- amorphous Ta49As5Te46: ML-r2SCAN with HSE06's shift (remark: a learned potential made the glass; this method failed a lab check) estimated optical band gap (Tauc) 1.8 eV